# A fitted model's guesses (not simulated directly)

Crystal, Symmetry, System, Theory, Heat capacity weighted anharmonic linewidth percent of frequency
Nd2Cu(SO4)2(TeO3)2, P-1, for T = 300 K, ML-r2SCAN, 2.94
CsSmSe2, R-3m, for T = 300 K, ML-r2SCAN+rVV10, 1.48
NO(PO4), Pna2_1, for T = 300 K, ML-r2SCAN, 3.46
BaSnGe3O9, P-6c2, for T = 300 K, ML-r2SCAN, 2.09
CaMn(NO3)2, R-3, at 300 K, ML-r2SCAN+U, 4.24
Ta8P8S5O35, P2_1, for T = 300 K, ML-r2SCAN, 2.36
LiErW2Se8, P2/c, at 300 K, ML-r2SCAN, 3.07
Rb3NaZn4P4, P4/nmm, at 300 K, ML-r2SCAN, 2.95
Ba5FeSi6O18, P-1, for T = 300 K, ML-r2SCAN+U, 3.39
MnScF5, C2/c, at 300 K, ML-r2SCAN, 7.50
NaNdS2, R-3m, at 300 K, ML-r2SCAN+rVV10, 2.63
AsH8AuC13N, P2_1, for T = 300 K, ML-r2SCAN+rVV10, 4.52